Estimates, from a fitted model

# ML-estimated longitudinal sound velocity [km/s]; ML-estimated thermal conductivity [W m⁻¹ K⁻¹]; ML-estimated fusion temperature [K]
ordered PrAgSe₂.₅S₀.₅: 3.7, 0.91, 1200
ZrCoMo: 5.3, 15.3, 1692
PCl5: 2.7, 1.23, 252
MgSc₂O₄: 9, 11.5, 2612
VGeSe₃: 3.5, 2.76, 1185
YInRu₂ [#225]: 4.8, 34.5, 1800
ZrTi₂: 5.2, 16.3, 1720
Cl₁₄Ge₂PbRb₂: 2.5, 0.51, 494
Na2Mn2Ag3Sb3: 3.2, 3.75, 906
ZnPt₅As: 4.2, 23.0, 1469
Sr₂CdSb₂: 3.5, 0.97, 1289
Tb0.75Pr0.25: 2.9, 7.7, 1376
SnSi₂: 5.8, 35.3, 1093
Ba₀.₄₂Ni₄Sb₅.₄Sn₆.₆ [#204]: 4.3, 21.7, 1008
LuNi₀.₉Fe₀.₁Sb [#216]: 4.4, 2.83, 1687
Ca₂.₉₉Mg₀.₀₁Fe₁.₉₇Al₀.₀₃Si₃O₁₂ [#230]: 8, 7.4, 1843
Na2Li2Y2O5 [Cmcm]: 6.4, 2.34, 1588
TbNi₆Ge₆: 5.3, 15.0, 1377
Nb₂SiCl₁₄: 2.8, 0.93, 422
CaCr6Ag6IrO24: 3.9, 1.33, 950
BaYSiPt: 3.5, 3.01, 1508
La₁.₉₈Y₀.₀₂ZnIrO₆: 5.2, 2.82, 1787
GdCuGe3As6P2: 4.5, 1.72, 1011
BaSbP₂: 3.8, 1.41, 1248